crystal  symmetry  method  result
PaNbO₅  C2/c, No. 15  ML-r2SCAN meta-GGA  electron m* (∥ c) 0.89 m0
Cs3P2Br9  P-3m1  ML-r2SCAN+rVV10 and r2SCAN  intensity of the strongest infrared line 1714 km/mol
Co₆Zn₂Al  P-62m, No. 189  ML-r2SCAN meta-GGA  real dielectric function ε1(633 nm) -8.3
C₃₂H₃₀Mn₂N₄Se₂  P-1, No. 2  ML-r2SCAN+rVV10  energy spacing of the two uppermost valence bands 0.022 eV